Crystal & Space group & Case & Theory & Result \\
\hline
monoclinic Ag$_2$Cd$_3$HgO$_{24}$Sr$_4$V$_6$ & C2/c, No. 15 & - & ML-r2SCAN & mean lattice thermal conductivity with one isotope of each element at 300 K by the Boltzmann equation in r2SCAN 0.9 W/(m K) \\
AgAlTeS & P1 & at 300 K & ML-r2SCAN+rVV10 & isotopically pure lattice thermal conductivity 0.9 W/(m K) \\
monoclinic Ag$_2$CdGeS$_3$Se & Cm, No. 8 & at T = 300 K & ML-r2SCAN+rVV10 & isotopically pure lattice thermal conductivity 0.5 W/(m K) \\
monoclinic ordered Cd$_{0.15}$Zn$_{0.85}$O & Pm, No. 6 & - & ML-r2SCAN & mean lattice thermal conductivity with one isotope of each element at 300 K by the Boltzmann equation in r2SCAN 11 W/(m K) \\
monoclinic Ba$_2$O$_6$W & P2$_1$/c, No. 14 & at T = 300 K & ML-r2SCAN & isotopically pure lattice thermal conductivity 1.0 W/(m K) \\
monoclinic Mg$_2$O$_8$Se$_3$ & C2/c, No. 15 & at T = 300 K & ML-r2SCAN & isotopically pure lattice thermal conductivity 2.6 W/(m K) \\
LiGa3Ge2O10 & Fmm2 & - & ML-r2SCAN & mean lattice thermal conductivity with one isotope of each element at 300 K by the Boltzmann equation in r2SCAN 2.9 W/(m K) \\
orthorhombic AgKO$_3$Ti & Ibca, No. 73 & at T = 300 K & ML-r2SCAN & isotopically pure lattice thermal conductivity 2.1 W/(m K) \\
monoclinic Hf$_2$O$_6$RbY & C2/m, No. 12 & at T = 300 K & ML-r2SCAN & isotopically pure lattice thermal conductivity 6 W/(m K) \\
monoclinic IrLaO$_6$Sr$_2$ & C2/m, No. 12 & - & ML-r2SCAN & mean lattice thermal conductivity with one isotope of each element at 300 K by the Boltzmann equation in r2SCAN 2.4 W/(m K) \\
trigonal Ag$_2$Cu$_3$Ga$_5$S$_{20}$Zn$_{10}$ & P31m, No. 157 & at T = 300 K & ML-r2SCAN+rVV10 & isotopically pure lattice thermal conductivity 3.2 W/(m K) \\
triclinic Al$_6$Lu$_{17}$O$_{36}$Os & P1, No. 1 & at T = 300 K & ML-r2SCAN+rVV10 & isotopically pure lattice thermal conductivity 7 W/(m K) \\
C3Zr3N8 & Pmmn & temperature: 300 & ML-r2SCAN & mean lattice thermal conductivity with one isotope of each element at 300 K by the Boltzmann equation in r2SCAN 3 W/(m K) \\
monoclinic AlCoGa$_2$Se$_6$ & C2/c, No. 15 & at T = 300 K & ML-r2SCAN & isotopically pure lattice thermal conductivity 4 W/(m K) \\
orthorhombic BeSe$_2$Zn & Pna2$_1$, No. 33 & temperature: 300 & ML-r2SCAN & mean lattice thermal conductivity with one isotope of each element at 300 K by the Boltzmann equation in r2SCAN 18 W/(m K) \\
spinel Lu$_2$MgSe$_4$ & - & at T = 300 K & ML-r2SCAN & isotopically pure lattice thermal conductivity 6 W/(m K) \\